Estimates, from a fitted model

For each compound: ML-estimated highest Raman-active frequency [cm^-1]; ML-estimated formation enthalpy per atom [eV/at.]
HfTi4Al8C11, 800, -0.56
Zr5Ge0.1Pb2.9, 230, -0.54
K4O6, 920, -1.09
LaGeTe, 200, -1.23
Ce2Ru3Si2, 370, -0.79
Rb2V2AgO2F9, 980, -2.65
SnNO3, 1300, -0.73
Sm3Cu2Sb3O14, 760, -2.35
Ca2FeTeO6, 740, -2.33
Sr3Al2Ge2 [Immm, no. 71], 330, -0.57
Mg2GaN2Br [C2/c, no. 15], 730, -1.10
Ba2Co3As2O2, 440, -1.31
Ni2GeS4 [Pnma, no. 62], 420, -0.49
KCaBO3, 1300, -2.87
SrBiO(PO4), 1100, -2.50
Mn3MoO6, 750, -2.04
Sr2MgSO6, 980, -2.77
K3CdCl5, 250, -2.00
Si4Zr15, 310, -0.56
CoV5B2H5S2, 1300, -0.56
Pr3FeSi8, 420, -0.59
CsVCl4O, 890, -1.80
Ga5PC3, 760, 0.03
BaKC2, 1700, -0.12